Machine-learning estimates, not calculations

Calculations on indium replacing a hafnium atom paired with a nitrogen interstitial in polar orthorhombic HfO2 with estimated HSE06 yield a pair binding energy (In_Hf(-1) + N_i(+3) → In_Hf–N_i(+2)) of 1.07 eV.
Calculations on O on Ga's site next to interstitial Ni in beta-Ga2O3 (C2/m) with ML-predicted HSE06 yield a fixed-charge binding energy for O_Ga(+1) + Ni_i(+1) → O_Ga–Ni_i(+2) of 1.46 eV.
With surrogate HSE06, we obtain for Cl in place of one C atom paired with Sc substituting for Si in 4H-SiC (P63mc) an energy lowering upon pairing, Cl_C(+1) + Sc_Si(-1) → Cl_C–Sc_Si(0) of 1.4 eV.
Calculations on the C_Al-Na_i pair in α-Al2O3 with ML-estimated HSE06 yield a binding energy of the pair in charge state -4 of 4.17 eV.